# Values estimated by a neural network for real and hypothetical materials (not first-principles results)

crystal & space group & system & theory & remark & valence band maximum below the vacuum level [eV] \\
\hline
Ho2O2Te & P-3m1 & (0001) surface, from the bulk band edges & ML-r2SCAN & 4f levels left out & 4.1 \\
(10$\bar{1}$0)-oriented Ca$_{6}$Cl$_{2}$O$_{12}$PtRu$_{2}$ surface & #164 & from the bulk band edges & ML-r2SCAN & - & 4.8 \\
(011)-oriented Cl$_{6}$InK$_{2}$V surface & #2 & from the bulk band edges & ML-HSE06 & - & 5.7 \\
(110)-oriented zinc tantalate surface & #60 & from the bulk band edges & ML-r2SCAN & - & 7.9 \\
SmVO4 & I41/amd & (110) surface, from the bulk band edges & ML-HSE06 & 4f levels left out & 8.8 \\
(0001)-oriented gallium(II) sulfide surface & #194 & from the bulk band edges & ML-r2SCAN+rVV10 & - & 5.8 \\
(110)-oriented AlO$_{6}$RuSb surface & #102 & from the bulk band edges & ML-r2SCAN & - & 6.8 \\
(112)-oriented K$_{2}$NiO$_{4}$Sn surface & #5 & from the bulk band edges & ML-HSE06 & - & 4.9 \\
(01$\bar{1}$2)-oriented LaLuO$_{8}$P$_{2}$ surface & #164 & from the bulk band edges & ML-HSE06 & - & 8.5 \\
(01$\bar{1}$2)-oriented ferric oxide surface & #167 & from the bulk band edges & ML-r2SCAN+U & - & 6.3 \\
(100)-oriented AsMgSbSrZn surface & #36 & from the bulk band edges & ML-HSE06 & - & 4.1 \\
(100)-oriented AsO$_{4}$Sb surface & #109 & from the bulk band edges & ML-r2SCAN & - & 6.0 \\
Ag2TiF6 & P-3m1 & (10-11) surface, from the bulk band edges & ML-r2SCAN & - & 7.5 \\
(001)-oriented tricalcium silicate surface & #129 & from the bulk band edges & ML-r2SCAN & - & 3.4 \\
C2WO6 & Pnma & (100) surface, from the bulk band edges & ML-r2SCAN+U & - & 8.4 \\
(100)-oriented Cd$_{5}$OS$_{4}$ surface & #119 & from the bulk band edges & ML-r2SCAN & - & 6.2 \\